Machine-learning estimates for materials that may not exist (not calculations):

| Compound | Symmetry | Theory | Reflectance (λ = 450 nm) [%] |
|---|---|---|---|
| orthorhombic SRh2In5 | Immm | ML-r2SCAN | 43 |